Estimates, from a fitted model

Table. ML-estimated bulk modulus [GPa].
Sc2Si4N6C = 179
Ba3O = 9.8
Sn5Te4Se (space group R3m) = 38.7
Ca0.4Eu0.6Pd3B0.48 = 137
AlMoC = 196
Mg2.99Y0.01Sb1.4Bi0.6 = 40.8
Cs4TmCo3S7 = 28.7
boron monoselenide = 41.0
Ta2Mn = 222
CaTa2ZrO8 (space group P2/c) = 152
PBRh = 211
ClHgO = 29.5
WSiLi4 = 46.4
BaAl2Se4 = 31.9
Mg0.9Ca0.1S = 73
Mn0.97Fe0.03NiGe (space group P6_3/mmc) = 113